These calculated values have been blurred a little, so none is exact.

This section concerns a-Ti0.50Si0.50/Si (contact sample 17, dopant: As_Si, plane 2, site 1, NN: 4 Si), whose energy of segregation from the bulk in approximate r2SCAN (VASP, relaxed) is about -0.8 eV.
Evaluating the energy of segregation from the bulk for Al for Si in the film (site 5, with 7 Ti and 1 Si as neighbours) at a contact of amorphous Ti0.50Si0.50 on Si, sample 9 with approximate r2SCAN (VASP, relaxed) gives -0.53 eV.
The energy of segregation from the bulk for a-Mo0.33Si0.67/Si (contact sample 3, dopant: Sn_Si, plane 5, site 1, NN: 4 Si), according to approximate HSE06+SOC, is about 0.18 eV.
Density functional theory with approximate HSE06+SOC puts the energy of segregation from the bulk for Se_i in the a-Ti0.62(Si,Ge)0.38 layer of a contact to Si0.5Ge0.5 (site 1, coordination 4 Ti + 2 Ge + 1 Si, sample 4) at about -1.67 eV.
With the approximate r2SCAN (VASP, unrelaxed, spin orbit: False) functional, the energy of segregation from the bulk for In for Ge in the film (site 11, with 4 Ti, 2 Ge and 1 Si as neighbours) at a contact of amorphous Ti0.50(Si,Ge)0.50 on Si0.5Ge0.5, wide sample 4 works out to about -0.83 eV.
The energy of segregation from the bulk for the Al-doped a-Ti0.50(Si,Ge)0.50/Si0.5Ge0.5 contact (sample 1, dopant on Ge site 3 in plane 4, with 2 Ge and 2 Si neighbors), according to approximate HSE06+SOC, is about -0.58 eV.
For As for Ge in the film (site 4, with 4 Ti, 1 Ge and 2 Si as neighbours) at a contact of amorphous Ti0.62(Si,Ge)0.38 on Si0.5Ge0.5, sample 1, approximate HSE06+SOC gives the energy of segregation from the bulk as about -1.50 eV.
Approximate r2SCAN (VASP, relaxed) | Se for Ge in plane 2 (site 4, with 2 Ti, 2 Ge and 1 Si as neighbours) at a contact of amorphous Ti0.50(Si,Ge)0.50 on Si0.5Ge0.5, sample 10 | energy of segregation from the bulk | -2.0 eV
Going by approximate r2SCAN (VASP, relaxed), the energy of segregation from the bulk for S for Si in plane 2 (site 4, with 4 Si as neighbours) at a contact of amorphous Ti0.33Si0.67 on Si, sample 4 should be about -1.8 eV.
For a system consisting of B substituting for Ge in plane 1 at the interface of amorphous Ti0.62(Si,Ge)0.38 on Si0.5Ge0.5 (site 4, with 5 Ti, 1 Ge and 1 Si neighbors, sample 4), the approximate r2SCAN (VASP, relaxed) energy of segregation from the bulk is about -0.4 eV.
Checked the approximate HSE06 (VASP, unrelaxed, spin: True) energy of segregation from the bulk for Al_Si at the a-Ti0.50Si0.50/Si contact (sample 23, plane 1, site 1, neighbours: 1 Ti, 4 Si) and got about -1.4 eV.
The approximate r2SCAN (VASP, relaxed) prediction for the energy of segregation from the bulk of C in a film-side void at the a-Ti0.50Si0.50/Si interface (sample 4, site 2, neighbors: 1 Ti) is about -1.1 eV.
The approximate r2SCAN (VASP, relaxed, spin orbit: False) result for the energy of segregation from the bulk of a-Ti0.50Si0.50/Si (contact sample 3, dopant: In_Si, plane 3, site 1, NN: 4 Si) is about -1.23 eV.
Question: For a-Ti0.50Ge0.50/Ge (contact sample 1, dopant: Se_Ge, plane 4, site 1, NN: 4 Ge), what is the energy of segregation from the bulk in approximate r2SCAN (VASP, relaxed)? Answer: about -0.33 eV.
